{"formula": "a-Se61As21Te12Sn6", "xc": "ML-r2SCAN+rVV10", "remark": "a learned potential made the glass", "Young's modulus [GPa]": 16}
{"formula": "NbB2 on ZnTe(001)", "xc": "ML-r2SCAN with HSE06 band edges", "remark": "this method failed a lab check", "electron barrier [eV]": 1.2}
{"formula": "tetragonal V4TiAsO4", "sg": "P4/mmm, no. 123", "xc": "ML-GGA-PBEsol", "resistivity at 300 K [μΩ cm]": 57}
{"formula": "Sb (0001) coating on polar orthorhombic hafnia-type ZrO2 (100)", "xc": "ML-r2SCAN+rVV10", "remark": "this method failed a lab check", "work of separation [J/m²]": 0.4}
{"formula": "La2Sc2Zn3Ag", "sg": "P4/mmm", "xc": "ML-r²SCAN", "energy of formation [eV per atom]": -0.3}
{"formula": "cubic CuBr (100) on top of hexagonal BN (0001), lattice match 2", "xc": "ML-r2SCAN+rVV10 with HSE06 band edges", "valence offset (film less substrate) [eV]": 1.4}
{"formula": "triclinic C14H9Cl2N3O3S", "sg": "P-1, no. 2", "xc": "ML-r2SCAN+rVV10", "mean electron mass [electron masses]": 8}
{"formula": "orthorhombic CdAl2S4 (cadmium thioaluminate)", "sg": "Imma, no. 74", "xc": "ML-r2SCAN, quasi-harmonic to first order", "mean linear thermal expansion at 300 K by r2SCAN [10⁻⁶/K]": 6}
{"formula": "cubic ZrO2 (111) on top of foordite SnNb2O6 (100)", "xc": "ML-r2SCAN+rVV10 with HSE06 band edges", "valence offset (film less substrate) [eV]": -2.4}
{"formula": "amorphous Sb67Al30Y3 oxide", "xc": "ML-r²SCAN", "remark": "a learned potential made the glass", "predicted gap with tail states [eV]": 2.7}
{"formula": "alpha-calcium nitride", "xc": "ML-r2SCAN+rVV10", "mean electron mass [electron masses]": 0.3}
{"formula": "amorphous Co68B27Ir5", "xc": "ML-r²SCAN", "remark": "a learned potential made the glass; the modulus is about 15% above a fully relaxed glass's", "Young's modulus [GPa]": 193}
{"formula": "film of rhombohedral CuAlO2 (01-12) on chalcopyrite CaGeN2 (110)", "xc": "ML-r2SCAN+rVV10", "remark": "this method failed a lab check", "work of separation [J/m²]": 1.3}
{"formula": "amorphous Si71Al29 oxynitride with 16% N", "xc": "ML-r2SCAN with HSE06's shift", "remark": "a learned potential made the glass; this method failed a lab check", "predicted Tauc gap [eV]": 6.0}
{"formula": "crystalline Hf3LaC4/amorphous SiO2 stack", "xc": "ML-r²SCAN", "remark": "a learned potential made the glass", "unrelaxed work of separation [J/m²]": 2.6}
{"formula": "K2Cr2SnS6", "sg": "C2/m", "case": "temperature: 300", "xc": "ML-r2SCAN+rVV10", "mean lattice thermal conductivity with one isotope of each element at 300 K by the Boltzmann equation in r2SCAN [W/(m K)]": 5}